Estimates, from a fitted model

# ML-estimated Debye temperature θ_D [K]; ML-estimated temperature of fusion [kelvins]; ML-estimated thermal conductivity λ [W/(cm K)]
TaFe1.23Se0.75Te2.25 is 190 1301 0.019
SnGa5Au5 is 180 663 0.28
Zn2GeAs2 is 290 1030 0.025
Os0.2Co0.8 is 410 1664 0.32
Li4GeSe4 is 260 1031 0.020
Pd0.9Pb0.1O2 is 390 1267 0.12
SrFe2Al9 is 450 1372 0.065
Mn3Co0.96Ru0.04Si is 520 1528 0.070
Ni6GdMn6 is 380 1475 0.23
Sn4B3Pd7 [P63/m] is 250 1194 0.23
Ge2Ir3 is 280 1619 0.09
LaNi2PSn is 330 1565 0.18
As7Ho2Ru12 [P63/m] is 340 1830 0.09
WSnNi2 [#225] is 230 1555 0.18
SrSn3 is 200 940 0.13
YO2C2 is 400 1649 0.069